A fitted model's guesses for materials that may not exist (not calculations).

[ML-r2SCAN with hybrid band edges] GaN covered by amorphous Hf0.6La0.4O1.8 (remark: a learned potential made the glass; this method failed a lab check): conduction band offset (CBO, Hf0.6La0.4O1.8 relative to GaN) = 1.85 eV